# A fitted model's guesses for possibly hypothetical materials (not simulated directly)

[ML-r2SCAN meta-GGA] ZnCd4O5 in I-4, temp. 300 K: tunnelling contribution as a percentage of thermal conductivity = 2.7
[ML-r2SCAN+rVV10] Mn2Sc2S5 in P21, temp. 300 K: tunnelling contribution as a percentage of thermal conductivity = 14.7